{"formula": "MgF2", "sg": "Pbcn", "case": "(221) surface plane, from the bulk band edges", "xc": "ML-DFT (r2SCAN)", "ionization energy [eV]": 9.82}
{"formula": "Na5NpO6", "sg": "C2/m", "case": "(510) surface, from the bulk band edges", "xc": "ML-hybrid DFT (HSE06)", "ionization energy [eV]": 5.90}
{"formula": "ZrGeO4", "sg": "I41/amd", "case": "(100) surface plane, from the bulk band edges", "xc": "ML-DFT (r2SCAN)", "ionization energy [eV]": 8.23}
{"formula": "KAuCO3", "sg": "Ibca", "case": "(011) surface plane, from the bulk band edges", "xc": "ML-DFT (r2SCAN)", "ionization energy [eV]": 4.92}
{"formula": "Ag2Ga2Te3S", "sg": "C2", "case": "(001) surface plane, from the bulk band edges", "xc": "ML-r2SCAN+rVV10", "ionization energy [eV]": 5.27}
{"formula": "Sc3FeO6", "sg": "R-3", "case": "(21-34) surface plane, from the bulk band edges", "xc": "ML-DFT (r2SCAN)", "ionization energy [eV]": 5.56}
{"formula": "LuGaHfO5", "sg": "Pnma", "case": "(100) surface plane, from the bulk band edges", "xc": "ML-DFT (r2SCAN)", "ionization energy [eV]": 6.84}
{"formula": "Gd2Ni2O5", "sg": "P21/m", "case": "(10-1) surface plane, from the bulk band edges", "xc": "ML-r2SCAN+U", "ionization energy [eV]": 5.00}
{"formula": "Sr2ZrO4", "sg": "P42/ncm", "case": "(111) surface plane, from the bulk band edges", "xc": "ML-hybrid DFT (HSE06)", "ionization energy [eV]": 5.47}
{"formula": "Sc2ZrO5", "sg": "Cmc21", "case": "(100) surface plane, from the bulk band edges", "xc": "ML-DFT (r2SCAN)", "ionization energy [eV]": 6.33}
{"formula": "RbK2BiSe3", "sg": "P213", "case": "(110) surface plane, from the bulk band edges", "xc": "ML-hybrid DFT (HSE06)", "ionization energy [eV]": 5.13}
{"formula": "CaMnIrO6", "sg": "P312", "case": "(0001) surface plane, from the bulk band edges", "xc": "ML-hybrid DFT (HSE06)", "ionization energy [eV]": 5.58}
{"formula": "C8H18MnN16O6", "sg": "P-1", "case": "(100) surface plane, from the bulk band edges", "xc": "ML-DFT (r2SCAN)", "ionization energy [eV]": 4.85}
{"formula": "HfZr4Pb3O16", "sg": "I41md", "case": "(100) surface plane, from the bulk band edges", "xc": "ML-DFT (r2SCAN)", "ionization energy [eV]": 7.37}
{"formula": "CdHfP2O8", "sg": "P-3m1", "case": "(0001) surface plane, from the bulk band edges", "xc": "ML-DFT (r2SCAN)", "ionization energy [eV]": 7.05}
{"formula": "Ga2OF4", "sg": "P21/c", "case": "(112) surface plane, from the bulk band edges", "xc": "ML-hybrid DFT (HSE06)", "ionization energy [eV]": 10.68}
{"formula": "Cs2K3Rb3Bi4O10", "sg": "P2/c", "case": "(010) surface plane, from the bulk band edges", "xc": "ML-DFT (r2SCAN)", "ionization energy [eV]": 3.57}
{"formula": "AcSe2", "sg": "P21/c", "case": "(100) surface plane, from the bulk band edges", "xc": "ML-r2SCAN+rVV10", "ionization energy [eV]": 5.41}
{"formula": "B4As3S4", "sg": "P312", "case": "(0001) surface, from the bulk band edges", "xc": "ML-r2SCAN+rVV10", "ionization energy [eV]": 5.53}
{"formula": "Sr5Sb3F", "sg": "I4/mcm", "case": "(112) surface plane, from the bulk band edges", "xc": "ML-hybrid DFT (HSE06)", "ionization energy [eV]": 2.49}
{"formula": "C18H16N2", "sg": "P-1", "case": "(011) surface plane, from the bulk band edges", "xc": "ML-DFT (r2SCAN)", "ionization energy [eV]": 5.20}
{"formula": "Ta3V6Ga3O25", "sg": "P21/m", "case": "(20-1) surface plane, from the bulk band edges", "xc": "ML-r2SCAN+U", "ionization energy [eV]": 6.25}
{"formula": "Sr5Ta4O15", "sg": "P-3c1", "case": "(0001) surface plane, from the bulk band edges", "xc": "ML-hybrid DFT (HSE06)", "ionization energy [eV]": 6.25}
{"formula": "LuYF6", "sg": "Fm-3m", "case": "(100) surface plane, from the bulk band edges", "xc": "ML-DFT (r2SCAN)", "ionization energy [eV]": 10.37}